Learned estimates of DFT results (not simulated directly).

[ML-r²SCAN+rVV10] Rb6NbO5Br [C2/c]: mh = 17.0 m_0